Neural-network predictions for known or invented materials (not first-principles results).

Calculations on TaZnFePd [Pmmm] with ML-r²SCAN yield a formation enthalpy with spin-orbit coupling of -0.1 eV atom⁻¹.
With ML-r²SCAN, we obtain for Ba2ScBRh2Au2 [P31m] a formation enthalpy with spin-orbit coupling of -0.6 eV atom⁻¹.
Calculations on monoclinic Y14Lu4Am7Mn7O47 [No. 12] with ML-r²SCAN yield a formation enthalpy with spin-orbit coupling of -3.4 eV atom⁻¹.
With ML-r²SCAN, we obtain for monoclinic Ta4Nb2Au3N3 [No. 15] a formation enthalpy with spin-orbit coupling of -0.8 eV atom⁻¹.